In place of calculations or measurements, all entries below give a machine-learned model's estimate of what the named method would yield. Some random noise has been added.

Applied to the Pb(111)/Ti-terminated Ti5Si3(10-11) (Mn5Si3 structure) interface after the addition of 1.1e15 hydrogen atoms per square centimetre (remark: not checked against measurements), ML-estimated DFT-r2SCAN gives the relaxed interfacial work of separation as 0.6 J/m^2.
The short answer is that the ML-estimated DFT-r2SCAN interfacial work of separation for a layer of Cu(111) on a substrate of SrO-terminated SrTiO3(001) (cubic perovskite structure) with oxygen at 11.9 atoms per nm² sandwiched between them (remark: not checked against measurements) is 0.4 J/m^2.
The short answer is that the ML-estimated r2SCAN+rVV10 work of separation for a layer of Mg(0001) on a substrate of NbC(001) (rock salt structure) with 10.0 atoms/nm² of oxygen sandwiched between them (remark: this method has passed no lab check, and failed one on pairs that react) is 1.1 J/m^2.
For TiAl(101) on Hf-terminated SrHfO3(010) (orthorhombic perovskite structure) with carbon at an areal density of 5.5 nm^-2 where the two meet (remark: this method failed a lab check: a work of adhesion's change between two substrates), the ML-estimated r2SCAN+rVV10 work of separation (relaxed separated slabs minus the joined interface, per unit area, with the impurity on its preferred side) is about 1.58 J/m^2.
In ML-estimated r2SCAN+rVV10, the work of separation (relaxed separated slabs minus the joined interface, per unit area, with the impurity on its preferred side) associated with the Au(001)-on-ReB2(10-10) (rhenium diboride structure) interface carrying 1 ML of carbon (remark: this method has passed no lab check, and failed one on pairs that react) is about 1.3 J/m^2.
For the relaxed separation work (lower of the values for leaving the impurity on the film or on the substrate) of Ru(0001) on CaF2(111) (fluorite structure) with 1.1e15 atoms/cm² of nitrogen trapped beneath the film (remark: this method failed a lab check: a work of adhesion's change between two substrates), ML-estimated r2SCAN+rVV10 yields 0.5 J/m^2.
The value we adopt for the ML-estimated DFT-r2SCAN impurity-modified work of separation of a layer of Ti(0001) on a substrate of AlF3(10-10) (rhombohedral trifluoride structure) with fluorine at 4.2 atoms per nm² sandwiched between them (remark: not checked against measurements) is 1.0 J/m^2.
Entry for an interface holding 1.2e15 atoms/cm² of oxygen between Ir(111) and KCl(001) (rock salt structure) (remark: this method failed a lab check: a work of adhesion's change between two substrates): ML-estimated r2SCAN+rVV10 impurity-modified work of separation = about 0.2 J/m^2.
ML-estimated DFT-r2SCAN | the RuAl(110)/In2O3(110) (bixbyite structure) junction incorporating 6.9 atoms/nm² of chlorine (remark: not checked against measurements) | work of separation after relaxation | 0.16 J/m^2
For Ir(111) on RuB2(110) (ruthenium diboride structure) with 6.1e14 boron atoms per square centimetre between them (remark: not checked against measurements), ML-estimated DFT-r2SCAN gives the work of separation after relaxation as 3.2 J/m^2.
